Learned estimates of DFT results for possibly hypothetical materials (not first-principles results).

When rhombohedral Na₂Mn(CO₃)₂ [R3̄, no. 148] is calculated with ML-r2SCAN+U, the θ_Debye is 465 K.
We ran ML-DFT-r2SCAN on tetragonal GaSi₃Rh₈ [I4̄m2, no. 119] and found that its θ_Debye is 407 K.
We ran ML-r2SCAN+rVV10 on Nb2Tl6In3Se3 [P1] and found that its θ_Debye is 129 K.
When MnTeSe2S3 [P2/c] is calculated with ML-r2SCAN+rVV10, the θ_Debye is 211 K.
When hexagonal NdTlCd [P6̄2m, no. 189] is calculated with ML-DFT-r2SCAN, the θ_Debye is 211 K.
We ran ML-DFT-r2SCAN on hexagonal GeRuIn [P6̄2m, no. 189] and found that its θ_Debye is 332 K.
We ran ML-DFT-r2SCAN on hexagonal Hf₂TiPt₃Zn₃ [P6₃/mmc, no. 194] and found that its θ_Debye is 267 K.
We ran ML-DFT-r2SCAN on orthorhombic Zr₂PdPt [Cmmm, no. 65] and found that its θ_Debye is 265 K.
When Cr6W2B [P-31m] is calculated with ML-DFT-r2SCAN, the θ_Debye is 528 K.
We ran ML-DFT-r2SCAN on tetragonal Na₄Tm₃Zn₃Co₃Si₁₀ [P4/mbm, no. 127] and found that its θ_Debye is 394 K.
When monoclinic CaZr₅S₆ [C2/m, no. 12] is calculated with ML-DFT-r2SCAN, the θ_Debye is 418 K.
We ran ML-DFT-r2SCAN on cubic Li₆Na₁₄ZnTl₁₈ [Pm3̄, no. 200] and found that its θ_Debye is 182 K.
When CsTaMn7Cr7As9 [I4mm] is calculated with ML-DFT-r2SCAN, the θ_Debye is 277 K.
When NiCu9Pt4 [I4/mcm] is calculated with ML-DFT-r2SCAN, the θ_Debye is 310 K.
We ran ML-r2SCAN+rVV10 on rhombohedral HgP₂ [R3m, no. 160] and found that its θ_Debye is 193 K.
When monoclinic Se₁₈H₂₀O₈P₂Pb [C2, no. 5] is calculated with ML-r2SCAN+rVV10, the θ_Debye is 191 K.
When monoclinic Ni₄Mg₂O₇ [P2₁/c, no. 14] is calculated with ML-DFT-r2SCAN, the θ_Debye is 646 K.
When monoclinic Sc₂SnSe₅ [C2/m, no. 12] is calculated with ML-r2SCAN+rVV10, the θ_Debye is 238 K.
We ran ML-DFT-r2SCAN on hexagonal ZrTi₅Sn₃ [P6₃/mcm, no. 193] and found that its θ_Debye is 385 K.
When CaLaAuSi3 [Fmmm] is calculated with ML-DFT-r2SCAN, the θ_Debye is 366 K.
We ran ML-DFT-r2SCAN on monoclinic Ti₆CB₂ [C2/m, no. 12] and found that its θ_Debye is 645 K.
When Bi6MgO4(AsO4)4 [P-1] is calculated with ML-DFT-r2SCAN, the θ_Debye is 300 K.
When KMnSe2 [I-4m2] is calculated with ML-r2SCAN+rVV10, the θ_Debye is 208 K.
We ran ML-DFT-r2SCAN on orthorhombic YVRu [Imma, no. 74] and found that its θ_Debye is 284 K.